Output of a DFT surrogate for possibly hypothetical materials (not simulated directly):

[ML-r²SCAN] IrCoMnSi (F-43m): estimated Eg = 0.00 eV
[ML-r²SCAN with HSE06 band edges] BiPdDy (F-43m), C on the Bi site, in the growth that favours it most (remark: further charges may be stable): E_form (EF at midgap) = 4.36 eV
[ML-r²SCAN+rVV10] HfCu2Te3 (C2/m), neutral Hf vacancy defect, Hf-rich: formation energy E_f = 3.92 eV
[ML-r²SCAN+U, with HSE06's ε∞] BiScO3 (P-4): static relative permittivity = 26.1
[ML-r²SCAN] Zn2IrLa (Cmcm), (010) slab: surface energy per unit area = 1.00 J m⁻²
[ML-r²SCAN+rVV10] KAs(010) on top of Cu6Sn5(110) (remark: this method failed a lab check): ideal work of separation (W_sep) = 0.88 J m⁻²
[ML-r²SCAN+rVV10 with HSE06 band edges] monolayer GaTe on Fe(110) (remark: this method failed a lab check): n-type Schottky barrier = 0.63 eV
[an ML model of the study of a defect (r²SCAN, against HSE06's band edges)] Cu2In2TeS3 (C2), interstitial Cl (remark: further charges may be stable): mid-gap defect formation energy in the most favourable chemical-potential limit = 2.46 eV
[ML-r²SCAN] CdK2GeS4 (C2): r2SCAN-BTE orientationally averaged lattice thermal conductivity at 300 K in the isotopically pure limit = 0.67 W/(m K)
[ML-r²SCAN+rVV10] amorphous Ge34Ag21Sb4Te41 (remark: a learned potential made the glass): density = 6.30 g/cm3
[ML-r²SCAN+rVV10] two-layer FeCoTe4 slab (remark: this method failed a lab check): work of adhesion (Wad) = 0.566 J m⁻²
[ML-HSE] aluminum lanthanum tantalum oxide glass (La/(Al+La+Ta) = 0.28, Ta/(Al+La+Ta) = 0.14) (remark: a learned potential made the glass): estimated electronic band gap taking tail states into account = 5.31 eV
[ML-r²SCAN+rVV10] In4Te9Mo3S (Pmn2_1): ΔHf = -0.36 eV per atom
[ML-r²SCAN] ScSn2Sb2RhO12 (P4_2/mmc): electronic part of the relative permittivity at the r²SCAN level = 4.69
[ML-r²SCAN] MgNiSi (Pnma): plasma energy = 4.79 eV
[ML-r²SCAN] Nb3GaSi4Pt12 (P3m1): ΔHf = -0.72 eV per atom